Output of a DFT surrogate (not calculations).

Calculations on HfSnS₃ (Pnma) with ML-r2SCAN+rVV10 yield an effective mass of a hole (m*_h) of 0.84 mₑ. Calculations on MnGe (P213) with ML-r2SCAN, quasi-harmonic to first order yield a r²SCAN orientation-averaged coefficient of linear thermal expansion at 300 K of 27.0 10⁻⁶/K. Calculations on TlAlF₄ (C2/c) with ML-r²SCAN yield an effective mass of a hole (m*_h) of 2.27 mₑ. Calculations on the zinc–molybdenum anti-site defect pair in Rb₃Sr₆Zn₃Mo₄O₂₃ (P-1) (charge: 0) with ML-r2SCAN+U yield a defect formation energy E_form of a closely spaced antisite pair of 1.79 eV. Calculations on SmYCr2Si2C (Cm) with ML-r²SCAN yield an ω_p of 1.59 eV. With ML-r2SCAN with hybrid band edges, we obtain for amorphous La0.6Ca0.4O1.3 on InAlAs2 (remark: a learned potential made the glass; this method failed a lab check) a conduction band discontinuity (La₀.₆Ca₀.₄O₁.₃ relative to InAlAs₂) of 1.64 eV. With ML-r²SCAN, we obtain for BaCa₂MgHf₂O₈ (P-3) an isotopically pure average lattice thermal conductivity at 300 K (r2SCAN, BTE) of 3.19 W/m·K. Calculations on MgRh/silicon(100), with segregated Mg with ML-r²SCAN yield an interface energy per unit area of -0.68 J m⁻².